Estimates, from a fitted model

For each compound: ML-estimated energy gap [eV]; ML-estimated enthalpy of formation from the elements [eV/atom]
GaSb0.15N0.85 1.47 -0.49
K3Li2Cr15GeS27 1.19 -1.01
CaSn2S5 1.93 -0.95
Mo0.02H10C3S0.98ClO 5.53 -0.27
K3Nb2AsS10.12Se0.88 [Cc, No. 9] 1.91 -0.92
KMn4(ScO3)3 3.65 -2.85
Al0.1Ga1.9O3 5.06 -2.32
Ba5V0.18P2.82BrO12 3.96 -3.17
Zn0.88Hg0.12S 2.75 -0.92
Ca0.98Ba0.02Cu3Ti4O12 1.61 -2.60
La3GaO6 5.09 -3.42
Ag3PSe4 1.60 -0.17
Rb0.1K0.9F 10.24 -2.94
C2SO3 6.46 -0.95
Cs2Hg0.5Cd0.5Se2H4O2 2.51 -0.97
Fe0.04Co1.96MoSeS7 1.14 -0.49